Machine-learning estimates, not calculations

- TiAl₃(101) on Ca₃SnO(100): ML-estimated r2SCAN+rVV10 (remark: this method failed a lab check: work of separation) work of separation 1.24 J/m2
- LaRu₂(111) on LaMg₃(111): ML-estimated r2SCAN+rVV10 work of separation 3 J/m2
- ZrTe(101̄0) on Y₂MoO₆(010): ML-estimated r2SCAN+rVV10 (remark: this method failed a lab check: work of separation) work of separation 0.93 J/m2
- Ta(111) on HfMo₂(111): ML-estimated r2SCAN+rVV10 work of separation 5.47 J/m2